ML-r²SCAN+rVV10 predicts that Mg2(BCl4)Cl3 (Pnma) has an elastic stiffness C13 of 10 GPa.